Estimates for ideal, clean interfaces

Within estimated r2SCAN+rVV10, orthorhombic Cu3Al(100) with a hexagonal Zn(0001) overlayer is found to have a work of separation of 2.31 J/m2.

hexagonal GaN(10-10) with an orthorhombic Pd7Se4(110) overlayer was studied in estimated r2SCAN+rVV10 (remark: this method failed a lab check: work of separation), where its work of separation equals 1.68 J/m2.

Within estimated r2SCAN+rVV10, tetragonal HfH2(112) with an orthorhombic HfSi2(010) overlayer is found to have a work of separation of 2.65 J/m2.

Pm-3m LuMg(110) on Pm-3m MgPd(100) was studied in estimated r2SCAN+rVV10, where its work of separation equals 3.97 J/m2.

Within estimated r2SCAN+rVV10, I-4 Ni3P(101) on I4/mcm CuAl2(110) is found to have a work of separation of 3.42 J/m2.

rhombohedral NaYS2(10-14) with an orthorhombic PbZrO3(100) overlayer was studied in estimated r2SCAN+rVV10, where its work of separation equals 0.76 J/m2.

tetragonal MoSi2(001) with a hexagonal Tc(10-10) overlayer was studied in estimated r2SCAN+rVV10, where its work of separation equals 4.66 J/m2.

hexagonal WSe2(0001) with a tetragonal Zr2Si(101) overlayer was studied in estimated r2SCAN+rVV10 (remark: this method failed a lab check: work of separation), where its work of separation equals 0.87 J/m2.

P63/mmc Cd(10-10) on Fm-3m Au(111) was studied in estimated r2SCAN+rVV10, where its work of separation equals 1.93 J/m2.

orthorhombic LaAsTe(001) with a tetragonal Sn(100) overlayer was studied in estimated r2SCAN+rVV10 (remark: this method failed a lab check: work of separation), where its work of separation equals 0.85 J/m2.

Within estimated r2SCAN+rVV10, the interface between Os(0001) and NbSi2(0001) (remark: this method has passed no lab check, and failed one on pairs that react) is found to have a work of separation of 4.68 J/m2.

tetragonal K2PtCl4(001) with a hexagonal MoP(10-10) overlayer was studied in estimated r2SCAN+rVV10 (remark: this method failed a lab check: work of separation), where its work of separation equals 0.25 J/m2.

rhombohedral KLaO2(10-14) with a cubic YPt2(110) overlayer was studied in estimated r2SCAN+rVV10 (remark: this method failed a lab check: work of separation), where its work of separation equals 1.19 J/m2.

hexagonal LaSeF(10-12) with a cubic Cr3Si(111) overlayer was studied in estimated r2SCAN+rVV10 (remark: this method failed a lab check: work of separation), where its work of separation equals 1.98 J/m2.

Within estimated r2SCAN+rVV10, monoclinic ZrS3(001) with an orthorhombic ScSi(001) overlayer (remark: this method failed a lab check: work of separation) is found to have a work of separation of 1.41 J/m2.

Within estimated r2SCAN+rVV10, Pnma Pd3B(010) on P63mc ZnO(10-10) (remark: this method failed a lab check: work of separation) is found to have a work of separation of 1.52 J/m2.

Within estimated r2SCAN+rVV10, orthorhombic Cs2S3(010) with a trigonal CaZn2P2(10-11) overlayer is found to have a work of separation of 0.4 J/m2.

hexagonal Ti(10-10) with a monoclinic CoGe(110) overlayer was studied in estimated r2SCAN+rVV10, where its work of separation equals 4.7 J/m2.

Within estimated r2SCAN+rVV10, tetragonal Bi2O2Se(103) with an orthorhombic ScGe2(010) overlayer (remark: this method failed a lab check: work of separation) is found to have a work of separation of 1.77 J/m2.

cubic HfW2(100) with an orthorhombic Cu3Sn(001) overlayer was studied in estimated r2SCAN+rVV10, where its work of separation equals 3.6 J/m2.

cubic Ta3Al2C(110) with a cubic ZrB12(110) overlayer was studied in estimated r2SCAN+rVV10, where its work of separation equals 4.41 J/m2.

Within estimated r2SCAN+rVV10, Pnma Sb2Se3(100) on Pa-3 PtP2(110) is found to have a work of separation of 0.86 J/m2.

Within estimated r2SCAN+rVV10, P6/mmm ThNi2(10-10) on Fm-3m Cu(110) is found to have a work of separation of 3.86 J/m2.

Within estimated r2SCAN+rVV10, rhombohedral RbSmS2(0001) with a tetragonal Sr4As2O(101) overlayer is found to have a work of separation of 0.6 J/m2.